Calculated results with some random noise added

* α-quartz SiO2, first-neighbour pair formed by a single O vacancy and an empty O lattice site: approximate HSE06 transition level above valence band (0/-1) 7.3 eV
* ferroelectric orthorhombic HfO2, Mg replacing a Hf atom beside Al replacing a Hf atom: approximate HSE06 (remark: the host may rearrange around Al_Hf–Mg_Hf(0); the host may rearrange around Al_Hf–Mg_Hf(-1)) transition level above valence band (0/-1) 1.62 eV
* Al2O3 (C2/m), Ga migration by the vacancy mechanism, θ-phase, on Al's site, paired with a vacancy of Al, charge -3: approximate HSE06 activation energy for migration (along [0 1 0]) 2.71 eV
* 3C-SiC (F-43m), B occupying one C site and one Al atom in place of a host Si atom on neighbouring sites: approximate HSE06 complex binding energy for total charge -1 0.3 eV
* β-Ga2O3, Mg on Ga's site next to Zn on Ga's site: approximate HSE06 binding energy for Mg_Ga(-1) + Zn_Ga(-1) → Mg_Ga–Zn_Ga(-2) -0.44 eV
* HfZrO4, P(i)(+5), ordered ferroelectric: approximate r2SCAN (remark: r2SCAN's barrier changed by -0.33 eV from the smaller supercell to the larger, so it may not be converged in the cell's size) long-range migration barrier (along [1 0 0]) 1.79 eV
* Sc2O3 (Ia-3), interstitial He diffusion, bixbyite, charge 0: approximate HSE06 migration energy (in all three dimensions) 1.51 eV
* diamond cubic Si, Si vacancy directly beside a single Se atom replacing Si: approximate HSE06 (remark: at or just beyond a band edge in HSE06) ε(+2/+1) above the valence band maximum -0.1 eV
* wurtzite AlN, vacant nitrogen site: approximate HSE06 transition level above valence band (0/-1) 5.03 eV
* rutile GeO2, diffusing Ga interstitials carrying total charge +3: approximate HSE06 hopping barrier for long-range diffusion (along [0 0 1]) 0.01 eV
* hexagonal GaN, extra F atom between lattice sites and Li on the Ga sublattice side by side: approximate HSE06 (remark: Li_Ga–F_i(+1) can rearrange into a lower defect; Li_Ga–F_i(0) can rearrange into a lower defect; Li_Ga–F_i can rearrange into a lower defect) transition level above valence band (+1/0) -0.12 eV
* BeO, interstitially diffusing B carrying total charge +3, wurtzite: approximate HSE06 (remark: r2SCAN's barrier changed by +0.32 eV from the smaller supercell to the larger, so it may not be converged in the cell's size) rate-limiting migration barrier (in all three dimensions) 1.84 eV
* Cu2O (Pn-3m), Cl_O substitutional defect with Mg substituting for Cu as its nearest neighbour: approximate HSE06 (remark: Cl_O–Mg_Cu can rearrange into a lower defect; the host may rearrange around Cl_O(-1)) fixed-charge binding energy for Cl_O(-1) + Mg_Cu(0) → Cl_O–Mg_Cu(-1) 0.49 eV
* La2O3 (P-3m1), vacancy-assisted Zr on La sites (with V_La) in charge state -2, hexagonal: approximate r2SCAN migration barrier (within the (0 0 1) plane) 2.26 eV
* BN (P63/mmc), Co on interstitial sites in the 0 charge state, hexagonal, unpaired electrons: 1: approximate r2SCAN rate-limiting migration barrier (within the (0 0 1) plane) 0.08 eV